This document contains no calculations or measurements, only machine-learned estimates of what each named method would give. Some random noise has been added.

Entry for one Sr atom in place of a host Si atom and a single Zr interstitial side by side in SiGe, ordered as zinc blende (the real alloy is random): ML-predicted HSE06 binding energy (separated minus paired, all defects neutral) = 2.44 eV.
For Pt(111) on polar orthorhombic hafnia-type ZrO2(210) with C at 0.12 monolayer coverage between them (remark: this method failed a lab check: a work of adhesion's change between two substrates), we find the ML-predicted r2SCAN+rVV10 work of separation after relaxation to be 1.3 J/m2.
Within ML-predicted HSE06, the neutral-state binding energy for Si substituting for Se in the first coordination shell of H at an interstitial site in zinc-blende ZnSe comes to about 2.94 eV.
Going by ML-predicted HSE06, the pair stabilization energy (energy saved by combining two neutral defects into a neutral complex) for substitutional Fe on the Ge site with one Al atom in place of a host Ge atom as its nearest neighbour in SiGe (F-43m) should be 0.21 eV.
Question: For P occupying one O site paired with Bi substituting for O at nearest-neighbour distance in quartz-type GeO2, what is the binding energy (neutral pair relative to its separate neutral parts, positive if bound) in ML-predicted HSE06? Answer: 1.3 eV.
